monoclinic C₆H₁₂CuN₄OSe₂ [Cc, monoclinic] by ML-r²SCAN+rVV10 -> estimated bandgap 1.31 eV